Estimates, from a fitted model

For each compound: ML-estimated enthalpy of formation [eV/atom]; ML-estimated atomic volume [Å³]
Ga2Pu, -0.58 21
Ba9Na2USi3O7, -2.1 25
H13Pu5, -0.57 11.0
NaO6U2, -3.2 14.3